1. Cr11Si24Te (F222): ML-DFT (r2SCAN) formation energy -0.12 eV per atom
2. CaGe contact on GaN(10-10): ML-r2SCAN with HSE06 band edges (remark: this method failed a lab check) electron barrier 0.86 eV
3. Au3Pd5Se (Cmcm), (010)-oriented surface: ML-RPBE adsorption energy of CO by RPBE -1.05 eV
4. Ru alloyed with Li (T = 500 K): ML-DFT (r2SCAN) free energy of segregation to grain boundaries -0.51 eV
5. V2Cu2O7 (C2/c): ML-DFT (r2SCAN) electronic permittivity by r2SCAN 4.81
6. monoclinic TiO(201) on cubic SiGe(110): ML-r2SCAN+rVV10 (remark: this method failed a lab check) work of separation 2.27 J/m²
7. V2Nb3Tm2N3O11 (P-1), (110)-oriented surface, from the bulk band edges: ML-DFT (r2SCAN) (remark: 4f levels left out) ionization potential 6.69 eV
8. Ag3Pd (C2/m): ML-DFT (r2SCAN) resistivity at 300 K 2.30 μΩ cm
9. trigonal Tm2O2S(01-11)/orthorhombic Ba2ZnSb2(010) junction: ML-r2SCAN+rVV10 with HSE06 band edges (remark: 4f levels left out) valence offset (film less substrate) -2.69 eV
10. amorphous Si73Ca14Mo13 oxide: ML-r2SCAN+rVV10 (remark: a learned potential made the glass) density 2.76 g/cm³
11. P27H34N6RuSi3 (R3): ML-r2SCAN+rVV10 shear modulus 6.1 GPa
12. La6OI8 (R-3), (14-50)-oriented surface: ML-r2SCAN+rVV10 surface energy 0.31 J/m²
13. Ga0.74Sc0.18Y0.08O1.5 glass: ML-hybrid DFT (HSE06) (remark: a learned potential made the glass) estimated gap with tail states 4.43 eV
14. Sr3P2S8 (P21/c): ML-r2SCAN+rVV10 shear modulus 15.1 GPa
15. Be4W3ScGe4 (P-6m2): ML-DFT (r2SCAN) resistivity at 300 K 36.6 μΩ cm
16. Nb0.38Ti0.31La0.31O2.035 glass: ML-DFT (r2SCAN) (remark: a learned potential made the glass) static dielectric constant 25.1
17. CoC4N6 (Pnnm): ML-hybrid DFT (HSE06) electronic permittivity 2.83
18. Al0.5In0.5P/Sc0.1875Al0.1875Ga0.625As heterojunction (substrate: GaAs0.5625Sb0.4375(110)): ML-HSE06+SOC (remark: this method failed a lab check) hole barrier from the first layer into the second -0.53 eV
19. AuCo4Hf9 (P4/mmm): ML-DFT (r2SCAN) formation energy -0.26 eV per atom
20. ZrW2 contact on ZnS(001): ML-r2SCAN with HSE06 band edges (remark: this method failed a lab check) electron barrier 1.02 eV
21. Fm-3m TiC(100) on Pca21 PtGeSe(010): ML-r2SCAN+rVV10 with HSE06 band edges (remark: this method failed a lab check) electron barrier 0.14 eV
22. rhombohedral CuRhO2(01-12) covered by cubic NdCd(100): ML-r2SCAN+rVV10 with HSE06 band edges (remark: this method failed a lab check; 4f levels left out) electron barrier 0.98 eV
23. MoTe2 (P-6m2), interstitial H: ML-r2SCAN+rVV10 with HSE06 band edges (remark: further charges may be stable) transition level above valence band (0/-1) 1.23 eV
24. Al2SeS2 (I41md), (110)-oriented surface, from the bulk band edges: ML-hybrid DFT (HSE06) ionization potential 6.51 eV